ML-r²SCAN gives Co0.64Ta0.31Nb0.05 glass (remark: a learned potential made the glass) a formation energy of 0.04 eV/atom.
ML-r²SCAN on a learned potential's paths gives Ag vacancy diffusion in Ag2BCa (P6222) (path: the easiest) a migration barrier of 0.46 eV.
ML-r²SCAN with HSE06 band edges gives Er5Ga3/O-terminated diamond(100) (remark: this method failed a lab check; 4f levels left out) an electron barrier of 3.69 eV.
ML-r²SCAN+rVV10 gives amorphous In0.67Sn0.15Al0.11Zn0.07O1.54 (remark: a learned potential made the glass) a density of 6.45 g/cm³.
ML-r²SCAN with HSE06 band edges predicts that V3Ge on β-Ga2O3(100) (remark: this method failed a lab check) has an electron barrier of 0.28 eV.
ML-r²SCAN gives Pd at infinite dilution in Cu (Pm-3n) a heat of solution from its element of -0.42 eV.
ML-r²SCAN gives the Br2OSr2(010) surface (Ibam) an ionization energy of 5.42 eV.
ML-r²SCAN gives the As2Ga2Sr(210) surface (P2/m) an ionization energy of 3.64 eV.
ML-r²SCAN+rVV10 predicts that the Al6Li4Se11(20-1) surface (C2) has an ionization energy of 5.83 eV.
ML-r²SCAN+rVV10 with HSE06 band edges gives a Dy substitutional on Sr in BiPSr2Zn (P21/m) (Δμ at the growth limit of lowest defect ΔHf) (remark: further charges may be stable) a formation energy with Fermi level in mid gap of 1.19 eV.
ML-r²SCAN with hybrid band edges gives the La0.9Si0.1N1.55/monolayer WS2 interface (remark: a learned potential made the glass; this method failed a lab check) an electron barrier of 1.42 eV.
ML-r²SCAN gives F4O8SeSr4Te (C2/c) an electronic permittivity of 2.72.
ML-r²SCAN+rVV10 gives the Br5Mn2Rb(001) surface (I4/mcm) (from the bulk band edges) an ionization energy of 5.46 eV.
ML-r²SCAN gives Fe0.58Zr0.15B0.27 glass (remark: a learned potential made the glass) a density of 7.00 g/cm³.
ML-r²SCAN gives In12Mg3Sr4Ti (Pm) a plasma frequency of 2.94 eV.
ML-r²SCAN gives C4NSc4Zr (P2/m) a shear modulus of 125 GPa.
ML-r²SCAN predicts that AlAs3BeSi (C2) (temperature: 300) has a mean lattice thermal conductivity with one isotope of each element at 300 K by the Boltzmann equation in r2SCAN of 73 W/(m K).
ML-r²SCAN predicts that KMg2O10V3 (P-1) has a hole mass of 10.7 m_e.
ML-DD-RSH-CAM gives a Se substitutional on Sb in BaNbO6Sb (P-31c) (remark: further charges may be stable) a transition level above valence band (+1/0) of 4.17 eV.
ML-r²SCAN+D3 gives amorphous As32Ge23Si12Te20Se13 (remark: a learned potential made the glass) an estimated gap without tail states of 1.23 eV.
ML-r²SCAN with hybrid band edges gives the Ge2Tm2O7/GaN interface (remark: a learned potential made the glass; this method failed a lab check; 4f levels left out) an electron barrier of 1.34 eV.
ML-r²SCAN with hybrid band edges predicts that the Ga0.9Ta0.1O1.6/Si interface (remark: a learned potential made the glass; this method failed a lab check) has an electron barrier of -0.26 eV.
ML-r²SCAN+rVV10 gives NiSi2(111) covered by Nb(110) (remark: this method failed a lab check) a work of separation of 3.80 J/m².
ML-r²SCAN+U predicts that the (11-20) surface of Ca3NiPtO6 (R-3c) (from the bulk band edges) has an ionization energy of 3.77 eV.
ML-r²SCAN with HSE06 band edges gives Si on As's site in Mg3As2 (P-3m1) (in the growth that favours it most) (remark: further charges may be stable) a formation energy with Fermi level in mid gap of 0.65 eV.
ML-r²SCAN predicts that amorphous Ga0.4Sn0.26In0.24Zn0.1O1.58 (remark: a learned potential made the glass) has a static dielectric constant of 13.9.
ML-HSE06 gives Fe on O's site in CdFe2C4O7 (P1) (remark: further charges may be stable) a transition level above valence band (+1/0) of 1.19 eV.
ML-r²SCAN gives GeMn4N8Ni2Zn (I-43m) a shear modulus of 57 GPa.
ML-r²SCAN+U and HSE06 gives Mn3MoO6 (R-3) an electronic permittivity of 5.90.
ML-DD-RSH-CAM gives a Sn substitutional on As in AsAuO4 (C2/c) (remark: further charges may be stable) a transition level above valence band (0/-1) of 2.73 eV.
ML-r²SCAN+rVV10 gives LuCrO3 (Pnma) a mean electron mass of 1.48 m_e.
ML-r²SCAN predicts that BeC2O6Sr (I4/mmm) has a mean linear thermal expansion at 300 K of 10.8 ppm/K.